Surrogate-model predictions

Task: estimate the ML-predicted r2SCAN+rVV10 result for rhombohedral Ba$_3$Nb$_2$O$_8$(0001) covered by cubic CoSi(100) (remark: this method failed a lab check: work of separation).
Answer: interface separation energy 0.42 J/m^2

Q: What does ML-predicted r2SCAN+rVV10 give for tetragonal zirconia-structured HfO$_2$(101) covered by K(110) (remark: this method failed a lab check: a work of adhesion's change between two substrates)?
A: The work of interfacial separation per unit area is 0.67 J/m^2.

Task: estimate the ML-predicted r2SCAN+rVV10 result for Pm-3m YAg(110) on R-3m CuCrO2(11-20) (remark: this method failed a lab check: work of separation).
Answer: interface separation energy 2.68 J/m^2

Task: estimate the ML-predicted r2SCAN+rVV10 result for I4/m Ta4N5(001) on P42/mnm SnO2(100) (remark: this method failed a lab check: work of separation).
Answer: interface separation energy 2.49 J/m^2